At the ML-r²SCAN+rVV10 with HSE06 band edges level, the BiOCl monolayer/Au(110) interface (remark: this method failed a lab check) shows an n-type SBH of -0.1 eV.
According to ML-r²SCAN+rVV10 with HSE06 band edges, the ZrNCl monolayer/TiN(110) interface (remark: this method failed a lab check) has an n-type SBH of -0.2 eV.